Neural-network predictions for real and hypothetical materials

Q: What does ML-r²SCAN with hybrid band edges give for amorphous GeO2 on InGaAs2 (remark: a learned potential made the glass; this method failed a lab check)?
A: The electron tunneling barrier is 1.7 eV.

Q: What does ML-r²SCAN+rVV10 give for CaEuMn₂Te₂Se₂ (P2₁)?
A: The estimated band-gap energy is 0.7 eV.

Q: What does ML-r²SCAN give for a TaC contact to SiGe(110)?
A: The interface energy E_int is 1.2 J/m².

Task: estimate the ML-r²SCAN result for a neutral Rh vacancy in Rh3Sb2Te2 (Pnma) (Rh-rich).
Answer: defect formation energy 1.3 eV

Task: estimate the ML-r²SCAN+rVV10 result for SrThSb (Pna2₁).
Answer: G 26 GPa

Task: estimate the ML-r²SCAN result for BaAg2Zn3 (P6/mmm).
Answer: formation energy -0.2 eV per atom

Task: estimate the ML-r²SCAN result for a neutral Zn vacancy in BiZn4 (I41/a) (Zn-rich).
Answer: defect formation energy 0.1 eV

Q: What does ML-r²SCAN+rVV10 give for La8CrTe13I2Cl (Cmc21)?
A: The formation energy is -1.7 eV per atom.

Q: What does ML-r²SCAN give for MgPdGa₂ (R-3m)?
A: The ρ(300 K) is 16 μΩ-cm.

Q: What does ML-HSE give for an yttrium dopant on a mercury site (YHg) in Hg₃BeS₄ (P-43m) (remark: further charges may be stable)?
A: The E(1+/0) - E_VBM is 1.4 eV.

Task: estimate the ML-r²SCAN result for a RhGa contact to N-terminated diamond(001).
Answer: interface energy E_int 3.7 J/m²

Q: What does ML-r²SCAN with hybrid band edges give for a-Hf₀.₉Dy₀.₁O₁.₁₉N₀.₅₁ in contact with AlGaAs₂ (remark: a learned potential made the glass; this method failed a lab check; 4f levels left out)?
A: The electron tunneling barrier is 0.8 eV.

Task: estimate the ML-r²SCAN with HSE06 band edges result for a platinum vacancy (VPt) in Ba₃MgPtO₆ (R-3c) (at the chemical potential limit most favorable to the defect) (remark: further charges may be stable).
Answer: formation energy (E_F = E_g/2) 1.2 eV

Q: What does ML-r²SCAN give for CrNb₁₂O₈ (P4/mmm) (remark: without LO-TO splitting)?
A: The maximum zone-center phonon frequency (no LO-TO splitting) is 576 cm^-1.

Task: estimate the ML-DD-RSH-CAM with spin-orbit coupling result for Cd₆(OH)S₅Br (P2₁/m).
Answer: estimated band-gap energy 2.9 eV

Q: What does ML-r²SCAN+rVV10 give for ScAl₃(100)/Ir₂P(100) (remark: this method failed a lab check)?
A: The work per unit area to separate the interface into two free surfaces is 5.8 J/m².